Machine-learning estimates, not calculations

Task: estimate the surrogate HSE result for Cu_i-Ga_Ge in rutile GeO2 in P42/mnm.
Answer: binding energy (positive if they attract) (Ga_Ge(-1) + Cu_i(+2) → Ga_Ge–Cu_i(+1)) 1.06 eV

Task: estimate the ML-HSE result for Mg on In's site next to interstitial O in InGaZnO4 in P2/m (an ordered alloy).
Answer: binding energy (positive if they attract) (between neutral defects) 1.3 eV

Task: estimate the ML-HSE result for Na_i-In_B in c-BAs.
Answer: binding energy (positive if they attract) (In_B(0) + Na_i(+1) → In_B–Na_i(+1)) 0.24 eV

Task: estimate the ML-estimated HSE result for B on Be's site next to Nb on Be's site in wurtzite BeO in P63mc (remark: shallow levels aren't counted).
Answer: transition level above valence band (0/-1) 7.29 eV

Task: estimate the estimated r²SCAN result for Hf hopping between interstitial positions in AlN in P63mc (wurtzite, net charge 0).
Answer: migration barrier 1.69 eV

Task: estimate the estimated HSE result for Y_Al-Li_Al in alpha-Al2O3 in R-3c.
Answer: binding energy (positive if they attract) (Fermi level at the conduction band's bottom) 0.24 eV

Q: What does surrogate HSE give for Mg_Si-Br_O in low quartz (SiO2)?
A: The binding energy (positive if they attract) (Br_O(+1) + Mg_Si(-1) → Br_O–Mg_Si(0)) is 2.98 eV.

Q: What does ML-predicted HSE give for S_O-Nb_Zr in monoclinic ZrO2 (remark: shallow levels aren't counted)?
A: The transition level above valence band (+7/+5) is 0.82 eV.

Q: What does estimated HSE give for Be_Ga-B_Ga in beta-Ga2O3 (remark: shallow levels aren't counted)?
A: The transition level above valence band (+1/0) is 0.78 eV.

Task: estimate the ML-predicted HSE result for Te_As-Ta_Al in B3 AlAs (remark: shallow levels aren't counted).
Answer: transition level above valence band (+2/+1) 0.76 eV

Task: estimate the ML-HSE result for Ti on B's site next to a vacancy of N in BN in F-43m (remark: shallow levels aren't counted).
Answer: transition level above valence band (-1/-2) 5.33 eV

Task: estimate the estimated r²SCAN result for diffusion of Hf-site Y via Hf vacancies in HfO2 in P21/c (monoclinic, net charge -5).
Answer: migration barrier 2.73 eV

Task: estimate the ML-predicted HSE result for C_i-V_Te in zinc-blende ZnTe.
Answer: binding energy (positive if they attract) (v_Te(+2) + C_i(0) → v_Te–C_i(+2)) 1.13 eV

Q: What does ML-estimated HSE give for diffusion of Si-site Cl via Si vacancies in SiC in F-43m (3C, singly negative)?
A: The migration barrier is 4.88 eV.

Task: estimate the estimated HSE result for Pd hopping between interstitial positions in CdTe in F-43m (zinc-blende, singly positive).
Answer: migration barrier 0.34 eV

Task: estimate the estimated HSE result for Fe_i-Cr_i in zinc-blende ZnS in F-43m.
Answer: binding energy (positive if they attract) (Cr_i(-1) + Fe_i(0) → Cr_i–Fe_i(-1)) 0.51 eV